The ML-estimated Debye temperature θ_D of MnAs0.98P0.02, for what it's worth, is 278 kelvin.
As discussed, the ML-estimated Debye temperature of Ta0.98Sc0.02 is 251 kelvin.
For FeZnMn2NaAs3: ML-estimated θ_D ≈ 251 K
Typical value at room temperature, ML-estimated Debye temperature of Zr3Nb7: 222 K
If I recall correctly, TiSb2ZnRu2 has an ML-estimated θ_D of 308 kelvins.
RT ML-estimated Debye temperature of Pd5Cu3: 320 kelvin